Estimates from a network trained on simulations for materials that may not exist (not first-principles results):

We ran ML-r2SCAN+rVV10 on NiAs₉O₁₅ (P1̄, #2) and found that its shear modulus of elasticity is 15.4 GPa.
We ran ML-r2SCAN+rVV10 with HSE06 band edges on Fm3̄m NaCl(100)/I4̄2d CdGeAs₂(110) and found that its valence band offset of the film with respect to the substrate is -3.09 eV.
We ran ML-r2SCAN on non-crystalline Fe-Ge-B (16 at.% Ge and 11 at.% B, balance Fe) (remark: a learned potential made the glass) and found that its per-atom formation energy is 0.04 eV atom⁻¹.
When UGe7O3F14 (P-1) is calculated with ML-r2SCAN, the estimated electronic band gap is 1.82 eV.
When zirconium aluminum tantalum oxide glass (Al/(Zr+Al+Ta) = 0.33, Ta/(Zr+Al+Ta) = 0.21) is calculated with ML-r2SCAN+rVV10 (remark: a learned potential made the glass), the modulus of elasticity is 132 GPa.
We ran ML-r2SCAN+rVV10 on an Ir(111) coating on Mg-ended KMgF₃(001) (cubic perovskite structure) (remark: this method failed a lab check) and found that its work of separation W_sep is 0.57 J m-2.
We ran ML-r2SCAN+rVV10 on I4/mcm Ta5Ge3(110) on P42/nmc ZrO2(001), fit 3 (remark: this method failed a lab check) and found that its work of separation W_sep is 2.41 J m-2.
When C₅H₉NO₂PbS(101̄) (P2₁, #4) is calculated with ML-r2SCAN, the ionisation energy is 5.24 eV.